Surrogate-model predictions

At the ML-predicted HSE06 hybrid DFT level, Be on Zn's site next to Li on Zn's site in zinc-blende ZnS in F-43m (remark: shallow levels aren't counted) shows a transition level above valence band (0/-1) of 0.57 eV.

At the estimated HSE06 hybrid DFT level, the complex formed by fluorine replacing carbon and a carbon-site vacancy in 3C-SiC in #216 (remark: shallow levels aren't counted) shows a transition level above valence band (+3/+2) of 0.99 eV.

At the surrogate HSE06 hybrid DFT level, the complex formed by calcium replacing aluminum and tungsten replacing aluminum in sapphire (Al2O3) (remark: shallow levels aren't counted) shows a transition level above valence band (+1/0) of 3.88 eV.

At the ML-estimated HSE06 hybrid DFT level, the complex formed by magnesium replacing lanthanum and tantalum replacing lanthanum in A-La2O3 (remark: shallow levels aren't counted) shows a transition level above valence band (-1/-3) of 5.11 eV.

At the ML-estimated HSE06 hybrid DFT level, In on Hf's site next to interstitial C in HfZrO4 in Pc (an ordered alloy) (remark: shallow levels aren't counted) shows a transition level above valence band (+3/0) of 3.26 eV.

According to ML-estimated HSE06 hybrid DFT, the complex formed by copper replacing indium and sulfur replacing oxygen in bixbyite In2O3 in #206 (remark: shallow levels aren't counted) has a transition level above valence band (+2/0) of 1.78 eV.

According to surrogate HSE06 hybrid DFT, the complex formed by iron replacing silicon and germanium replacing silicon in alpha-quartz SiO2 in #154 (remark: shallow levels aren't counted) has a transition level above valence band (+1/0) of 0.89 eV.

According to ML-HSE06 hybrid DFT, the complex formed by iron replacing beryllium and a beryllium-site vacancy in wurtzite BeO in #186 (remark: shallow levels aren't counted) has a transition level above valence band (+2/+1) of 0.42 eV.

At the estimated HSE06 hybrid DFT level, the complex formed by aluminum replacing silicon and an oxygen-on-silicon antisite defect in hafnon (HfSiO4) (remark: shallow levels aren't counted) shows a transition level above valence band (0/-1) of 2.14 eV.

According to ML-estimated HSE06 hybrid DFT, Re on B's site next to Sr on B's site in h-BN in P63/mmc (remark: shallow levels aren't counted) has a transition level above valence band (-1/-2) of 5.26 eV.

At the ML-estimated HSE06 hybrid DFT level, the complex formed by gallium replacing silicon and a manganese interstitial defect in β-Si3N4 in #176 (remark: shallow levels aren't counted) shows a transition level above valence band (-1/-2) of 5.49 eV.

According to ML-estimated HSE06 hybrid DFT, the complex formed by a substitutional tin dopant and a nitrogen interstitial defect in α-Ge (remark: shallow levels aren't counted) has a transition level above valence band (+1/0) of 0.29 eV.

According to estimated HSE06 hybrid DFT, the complex formed by boron replacing copper and a carbon interstitial defect in cuprite (Cu2O) (remark: shallow levels aren't counted) has a transition level above valence band (+1/0) of 0.76 eV.

At the ML-HSE06 hybrid DFT level, As on O's site next to In on Sn's site in rutile SnO2 in P42/mnm (remark: shallow levels aren't counted) shows a transition level above valence band (+2/0) of 1.99 eV.

According to ML-estimated HSE06 hybrid DFT, Al on Hf's site next to interstitial Na in monoclinic HfO2 in P21/c (remark: shallow levels aren't counted) has a transition level above valence band (+1/0) of 0.62 eV.

At the surrogate HSE06 hybrid DFT level, the complex formed by boron replacing aluminum and selenium replacing nitrogen in wurtzite AlN (remark: shallow levels aren't counted) shows a transition level above valence band (+1/0) of 5.13 eV.

According to ML-HSE06 hybrid DFT, the complex formed by hafnium replacing tin and a nitrogen interstitial defect in tetragonal SnO (remark: shallow levels aren't counted) has a transition level above valence band (+1/-1) of 0.33 eV.

At the ML-estimated HSE06 hybrid DFT level, Cd on Ga's site next to Sr on Ga's site in zinc-blende GaAs in F-43m (remark: shallow levels aren't counted) shows a transition level above valence band (-1/-2) of 0.48 eV.

According to ML-HSE06 hybrid DFT, B on Ga's site next to interstitial C in wurtzite GaN in P63mc (remark: shallow levels aren't counted) has a transition level above valence band (+1/0) of 2.09 eV.

At the estimated HSE06 hybrid DFT level, the complex formed by barium replacing zirconium and yttrium replacing zirconium in monoclinic ZrO2 in #14 (remark: shallow levels aren't counted) shows a transition level above valence band (+1/0) of 0.48 eV.

According to ML-predicted HSE06 hybrid DFT, the complex formed by scandium replacing germanium and a germanium-site vacancy in alpha-quartz GeO2 (remark: shallow levels aren't counted) has a transition level above valence band (0/-1) of 2.37 eV.

According to ML-estimated HSE06 hybrid DFT, the complex formed by calcium replacing tungsten and molybdenum replacing tungsten in 2H-WSe2 (remark: shallow levels aren't counted) has a transition level above valence band (-2/-3) of 1.11 eV.

At the ML-predicted HSE06 hybrid DFT level, the complex formed by nitrogen replacing phosphorus and strontium replacing gallium in zinc-blende GaP in #216 (remark: shallow levels aren't counted) shows a transition level above valence band (0/-1) of 0.27 eV.

According to surrogate HSE06 hybrid DFT, the complex formed by an oxygen-site vacancy and a vanadium interstitial defect in rutile TiO2 in #136 (remark: shallow levels aren't counted) has a transition level above valence band (+3/+2) of 2.89 eV.

According to ML-HSE06 hybrid DFT, the complex formed by lithium replacing aluminum and an oxygen interstitial defect in cubic AlAs (remark: shallow levels aren't counted) has a transition level above valence band (0/-1) of 0.61 eV.

At the ML-HSE06 hybrid DFT level, the complex formed by lanthanum replacing molybdenum and a nickel interstitial defect in molybdenite (MoS2) in #194 (remark: shallow levels aren't counted) shows a transition level above valence band (+1/0) of 0.16 eV.

At the ML-predicted HSE06 hybrid DFT level, P on F's site next to S on F's site in CaF2 in Fm-3m (remark: shallow levels aren't counted) shows a transition level above valence band (-2/-3) of 6.69 eV.

At the ML-estimated HSE06 hybrid DFT level, N on O's site next to interstitial C in MgO in Fm-3m (remark: shallow levels aren't counted) shows a transition level above valence band (0/-1) of 4.35 eV.

At the estimated HSE06 hybrid DFT level, the complex formed by carbon replacing zinc and a potassium interstitial defect in wurtzite ZnO in #186 (remark: shallow levels aren't counted) shows a transition level above valence band (+3/+1) of 1.71 eV.

At the surrogate HSE06 hybrid DFT level, the complex formed by a substitutional nitrogen dopant and a vanadium interstitial defect in cubic C in #227 (remark: shallow levels aren't counted) shows a transition level above valence band (+2/+1) of 0.98 eV.

According to ML-HSE06 hybrid DFT, the complex formed by arsenic replacing oxygen and boron replacing silicon in sinoite (Si2N2O) (remark: shallow levels aren't counted) has a transition level above valence band (+3/+2) of 0.58 eV.

According to ML-predicted HSE06 hybrid DFT, the complex formed by phosphorus replacing arsenic and tantalum replacing indium in CuAu-I ordered In0.5Ga0.5As (chemically ordered alloy) (remark: shallow levels aren't counted) has a transition level above valence band (+2/+1) of 0.27 eV.